ThFe4P2 in Pnnm, no. 58 by ML-DFT (r2SCAN) => plasma frequency ωp 2.17 eV
TiWPt14 in P4/mmm, no. 123 by ML-DFT (r2SCAN) => plasma frequency ωp 4.24 eV
DyMgSi4 in P-6, no. 174 by ML-DFT (r2SCAN) => r2SCAN plasma frequency 3.77 eV
La5RhTe4 in P4/nmm, no. 129 by ML-DFT (r2SCAN) => plasma frequency ωp 2.59 eV